CsTi4S8 (space group R-3m) | ML-DFT-PBEsol | average volume per atom 24.9 Å³/atom